{"compound": "rubidium sodium nickel selenide Rb₄Na₄Ni₃Se₁₀", "space_group": "R3̄, no. 148", "method": "ML-HSE06", "formation energy [eV per atom]": -0.8}